Estimated by a model fitted to DFT

MoN(112̄0) [P6₃mc] on a NdPt₂(111) [Fd3̄m] substrate was studied in ML-r2SCAN+rVV10, where its work of separation equals 3.75 J/m².

Within ML-r2SCAN+rVV10, Cu₃Au(100) [Pm3̄m] on a La₂Pd₂O₅(100) [P4₂/m] substrate (remark: this method failed a lab check: work of separation) is found to have a work of separation of 1.39 J/m².

PtCoO₂(0001) [R3̄m] on a TaB(010) [Cmcm] substrate was studied in ML-r2SCAN+rVV10, where its work of separation equals 6.95 J/m².

Li(100) [Im3̄m] on a TmTl(100) [Pm3̄m] substrate was studied in ML-r2SCAN+rVV10, where its work of separation equals 1.74 J/m².

NdSF(001) [P4/nmm] on a ZrSe₂(0001) [P3̄m1] substrate was studied in ML-r2SCAN+rVV10, where its work of separation equals 0.27 J/m².

Within ML-r2SCAN+rVV10, Cu(111) on BaO-ended BaSnO3(001) (cubic perovskite structure) (remark: this method failed a lab check: a work of adhesion's change between two substrates) is found to have a work of separation of 0.73 J/m².

Co(100) [Fm3̄m] on a Bi₂Se₃(0001) [R3̄m] substrate was studied in ML-r2SCAN+rVV10 (remark: this method failed a lab check: work of separation), where its work of separation equals 1.82 J/m².

Pd₄S(100) [P4̄2₁c] on a Sn(100) [I4₁/amd] substrate was studied in ML-r2SCAN+rVV10, where its work of separation equals 2.76 J/m².

P63/mmc Cd(10-10) on Pmc21 InGaN2(100) [wurtzite (11-20)] was studied in ML-r2SCAN+rVV10 (remark: this method failed a lab check: work of separation), where its work of separation equals 1.61 J/m².

Within ML-r2SCAN+rVV10, MgAu(100) [Pm3̄m] on a Ca₃BiN(100) [Pm3̄m] substrate (remark: this method failed a lab check: work of separation) is found to have a work of separation of 1.29 J/m².

Nb₃Sn(110) [Pm3̄n] on a Mg(0001) [P6₃/mmc] substrate was studied in ML-r2SCAN+rVV10, where its work of separation equals 2.62 J/m².

Au(100) [Fm3̄m] on a TiO₂(110) [P4₂/mnm] substrate was studied in ML-r2SCAN+rVV10 (remark: this method failed a lab check: work of separation), where its work of separation equals 0.61 J/m².

ThGe(100) [Fm3̄m] on a BaS(100) [Fm3̄m] substrate was studied in ML-r2SCAN+rVV10 (remark: this method failed a lab check: work of separation), where its work of separation equals 0.54 J/m².

Pm-3m TiTc(100) on Pnma Ca2Sn(001) was studied in ML-r2SCAN+rVV10 (remark: this method failed a lab check: work of separation), where its work of separation equals 2.37 J/m².

P4132 Nb3Al2C(100) on Cmcm CaSO4(010) was studied in ML-r2SCAN+rVV10 (remark: this method failed a lab check: work of separation), where its work of separation equals 1.08 J/m².

Ir₄Si₅(100) [P2₁/m] on a ZrO₂(111) [Fm3̄m] substrate was studied in ML-r2SCAN+rVV10 (remark: this method failed a lab check: work of separation), where its work of separation equals 1.56 J/m².

Cr₃C₂(001) [Pnma] on a Pd(110) [Fm3̄m] substrate was studied in ML-r2SCAN+rVV10, where its work of separation equals 4.42 J/m².

Within ML-r2SCAN+rVV10, I4/mmm SrGa4(101) on Cmce Ga(100) is found to have a work of separation of 1.34 J/m².

Ni(111) [Fm3̄m] on a RbNdSe₂(101̄1) [R3̄m] substrate was studied in ML-r2SCAN+rVV10 (remark: this method failed a lab check: work of separation), where its work of separation equals 1.02 J/m².

Pm-3n Mo3Si(100) on Fm-3m SrCl2(110) was studied in ML-r2SCAN+rVV10 (remark: this method failed a lab check: work of separation), where its work of separation equals 0.88 J/m².

Within ML-r2SCAN+rVV10, Nb₂Se₃(101̄) [P2₁/m] on a Ru(0001) [P6₃/mmc] substrate is found to have a work of separation of 1.85 J/m².

P42/mnm RuO2(100) on Fm-3m LuN(100) was studied in ML-r2SCAN+rVV10 (remark: this method failed a lab check: work of separation), where its work of separation equals 1.56 J/m².

Ag₂BaS₂(0001) [P3̄m1] on a GaP(110) [F4̄3m] substrate was studied in ML-r2SCAN+rVV10, where its work of separation equals 0.69 J/m².

Ta₃Al₂C(100) [P4₁32] on a TaB₂(101̄2) [P6/mmm] substrate was studied in ML-r2SCAN+rVV10, where its work of separation equals 4.36 J/m².